Surrogate-model predictions

Within surrogate HSE06, substitutional cadmium on the hafnium sublattice next to interstitial nitrogen in monoclinic HfO2 is found to have a binding energy of the complex formed via Cd_Hf(-2) + N_i(-3) → Cd_Hf–N_i(-5) of -0.95 eV. A complex of a Ti_Si substitution and an extra, interstitial N atom in 3C-SiC [F-43m] was studied in ML-estimated HSE06, where its association energy for Ti_Si(0) + N_i(+2) → Ti_Si–N_i(+2) equals 0.75 eV. Within surrogate HSE06, a single C atom replacing O adjacent to one N atom in place of a host O atom in β-Ga2O3 is found to have a complex binding energy, C_O(+4) + N_O(+1) → C_O–N_O(+5) of 0.79 eV. One Zr atom in place of a host Al atom and a single Mn atom replacing Al on neighbouring sites in wurtzite AlN [P63mc] was studied in ML-predicted HSE06, where its energy gain upon Mn_Al(-1) + Zr_Al(+1) → Mn_Al–Zr_Al(0) equals 0.76 eV. Within estimated HSE06, one Te atom in place of a host O atom directly beside the O monovacancy in α-Al2O3 is found to have a complex binding energy with E_F at mid-gap of 1.41 eV. The Si_Ga-Te_N complex in wurtzite GaN [P63mc] was studied in estimated HSE06, where its binding energy (positive if they attract) (Si_Ga(+1) + Te_N(+1) → Si_Ga–Te_N(+2)) equals -0.61 eV. Within surrogate HSE06, the Hf_In-Sc_In pair in bixbyite In2O3 [Ia-3] is found to have a binding energy (positive if they attract) (Fermi level at the host's own trapped hole's level) of -0.14 eV.